Estimated by a model fitted to DFT

Task: estimate the estimated r²SCAN+rVV10 result for Al (110) on top of BaNiF6 (10-10) (remark: this method failed a lab check: work of separation).
Answer: work of separation 2.43 J/m²

Q: What does estimated r²SCAN+rVV10 give for TiTe2 (0001) on top of LiPd (10-10)?
A: The work of separation is 1.52 J/m².